Surrogate-model predictions for known or invented materials.

[ML-r²SCAN] a-SiO2/a-HfO2 interface with Bi–P oxide interlayer (cation ratio 50:50) (remark: a learned potential made the glass; this method failed a lab check; the HfO2 is largely crystalline): threshold shift = -0.684 V
[ML-r²SCAN] a-SiO2/a-HfO2 interface with Li–W oxide interlayer (cation ratio 75:25) (remark: a learned potential made the glass; this method failed a lab check; the HfO2 is largely crystalline): threshold shift = -0.804 V
[ML-r²SCAN] a-SiO2/a-HfO2 interface with C–Mg oxide interlayer (cation ratio 50:50) (remark: a learned potential made the glass; this method failed a lab check; the HfO2 is largely crystalline): threshold shift = -0.433 V
[ML-r²SCAN] amorphous SiO2/HfO2 with an oxide layer of 75% Nd and 25% Ti (remark: a learned potential made the glass; this method failed a lab check; the HfO2 is largely crystalline): threshold shift = -0.431 V